A fitted model's guesses (not calculations):

- RhPt2Ga4InZn3 [P4/mmm]: ML-DFT (r2SCAN) universal anisotropy index 0.87
- Co7Hf4Ge6 [Im-3m]: ML-DFT (r2SCAN) universal anisotropy index 0.064